Q: What does ML-DFT-r2SCAN give for BiGeInO6 (space group P42nm)?
A: The atomisation energy per atom including spin-orbit effects is 4.15 eV atom⁻¹.

Task: estimate the ML-DFT-r2SCAN result for Zr3Ti3Ni2 (space group Pmm2, No. 25).
Answer: atomisation energy per atom including spin-orbit effects 5.15 eV atom⁻¹

Q: What does ML-DFT-r2SCAN give for Ta2Si3Hg6Ge3Pt4 (space group P3m1)?
A: The atomisation energy per atom including spin-orbit effects is 3.77 eV atom⁻¹.

Q: What does ML-DFT-r2SCAN give for Ta3Nb3Zn4Ga6Ag2 (space group Pm, No. 6)?
A: The atomisation energy per atom including spin-orbit effects is 4.10 eV atom⁻¹.

Q: What does ML-DFT-r2SCAN give for Ca3N4In2Pt2 (space group P-3m1)?
A: The atomisation energy per atom including spin-orbit effects is 4.32 eV atom⁻¹.

Q: What does ML-DFT-r2SCAN give for Ti2Au9Pd (space group C2/m, No. 12)?
A: The atomisation energy per atom including spin-orbit effects is 4.05 eV atom⁻¹.

Q: What does ML-r²SCAN+rVV10 give for LaAl3Te6 (space group P1, No. 1)?
A: The atomisation energy per atom including spin-orbit effects is 3.69 eV atom⁻¹.

Q: What does ML-r²SCAN+rVV10 give for FrTl2LaCl6 (space group I4/mcm)?
A: The atomisation energy per atom including spin-orbit effects is 3.64 eV atom⁻¹.

Task: estimate the ML-DFT-r2SCAN result for HfZr3Sc3Ga4Co (space group P2_1/m, No. 11).
Answer: atomisation energy per atom including spin-orbit effects 4.79 eV atom⁻¹

Task: estimate the ML-DFT-r2SCAN result for Hf4MnGeN2 (space group P-6m2, No. 187).
Answer: atomisation energy per atom including spin-orbit effects 6.18 eV atom⁻¹

Q: What does ML-DFT-r2SCAN give for Ca2Rh4PdSn3 (space group P-4m2, No. 115)?
A: The atomisation energy per atom including spin-orbit effects is 4.44 eV atom⁻¹.

Task: estimate the ML-r²SCAN+rVV10 result for KZnScTe3 (space group Cmcm).
Answer: atomisation energy per atom including spin-orbit effects 3.38 eV atom⁻¹

Q: What does ML-DFT-r2SCAN give for Ca3LaNiAg12Bi5 (space group C2/m, No. 12)?
A: The atomisation energy per atom including spin-orbit effects is 2.93 eV atom⁻¹.

Q: What does ML-DFT-r2SCAN give for Ca2Hf2GeAuC2 (space group P-6, No. 174)?
A: The atomisation energy per atom including spin-orbit effects is 5.54 eV atom⁻¹.

Task: estimate the ML-DFT-r2SCAN result for La2Mo2Ni (space group Immm, No. 71).
Answer: atomisation energy per atom including spin-orbit effects 4.68 eV atom⁻¹

Q: What does ML-DFT-r2SCAN give for ZnTaAgBi (space group F-43m, No. 216)?
A: The atomisation energy per atom including spin-orbit effects is 3.09 eV atom⁻¹.

Q: What does ML-DFT-r2SCAN give for La2Pd3SnSb4 (space group P-4m2, No. 115)?
A: The atomisation energy per atom including spin-orbit effects is 4.12 eV atom⁻¹.

Q: What does ML-DFT-r2SCAN give for Au5Cd2Ti2 (space group C2/m, No. 12)?
A: The atomisation energy per atom including spin-orbit effects is 3.63 eV atom⁻¹.

Task: estimate the ML-DFT-r2SCAN result for YCu3 (space group P4_2/nmc, No. 137).
Answer: atomisation energy per atom including spin-orbit effects 4.10 eV atom⁻¹

Task: estimate the ML-DFT-r2SCAN result for Zn2Fe2Ag3Rh (space group P1, No. 1).
Answer: atomisation energy per atom including spin-orbit effects 3.25 eV atom⁻¹

Q: What does ML-DFT-r2SCAN give for Er6Mn23 (space group Fm-3m, No. 225)?
A: The atomisation energy per atom including spin-orbit effects is 3.55 eV atom⁻¹.

Task: estimate the ML-DFT-r2SCAN result for BaSrMgF6 (space group P-31c, No. 163).
Answer: atomisation energy per atom including spin-orbit effects 5.19 eV atom⁻¹

Q: What does ML-DFT-r2SCAN give for Ba4Ga4Sn3Ir12Pd8 (space group I4mm, No. 107)?
A: The atomisation energy per atom including spin-orbit effects is 4.94 eV atom⁻¹.

Q: What does ML-DFT-r2SCAN give for TaTiVSi3Au3 (space group Pmm2, No. 25)?
A: The atomisation energy per atom including spin-orbit effects is 4.95 eV atom⁻¹.

Task: estimate the ML-DFT-r2SCAN result for Rb3BCa2F9 (space group Ia-3d, No. 230).
Answer: atomisation energy per atom including spin-orbit effects 4.78 eV atom⁻¹

Task: estimate the ML-DFT-r2SCAN result for Ba2Ti4Al4IrW4 (space group P-4m2, No. 115).
Answer: atomisation energy per atom including spin-orbit effects 5.17 eV atom⁻¹

Task: estimate the ML-DFT-r2SCAN result for La3Sc6V (space group P3m1, No. 156).
Answer: atomisation energy per atom including spin-orbit effects 3.96 eV atom⁻¹

Task: estimate the ML-r²SCAN+rVV10 result for NaScBiCl7 (space group P-1, No. 2).
Answer: atomisation energy per atom including spin-orbit effects 3.49 eV atom⁻¹

Q: What does ML-DFT-r2SCAN give for SbAlZnO5 (space group C2/c, No. 15)?
A: The atomisation energy per atom including spin-orbit effects is 4.84 eV atom⁻¹.

Task: estimate the ML-DFT-r2SCAN result for Ba2PdIn3 (space group Cm, No. 8).
Answer: atomisation energy per atom including spin-orbit effects 3.09 eV atom⁻¹

Task: estimate the ML-r²SCAN+rVV10 result for Sr3LaY3Te8 (space group R-3m, No. 166).
Answer: atomisation energy per atom including spin-orbit effects 4.55 eV atom⁻¹

Task: estimate the ML-DFT-r2SCAN result for Hf2Al2Fe2Au (space group P6_3/mmc, No. 194).
Answer: atomisation energy per atom including spin-orbit effects 4.92 eV atom⁻¹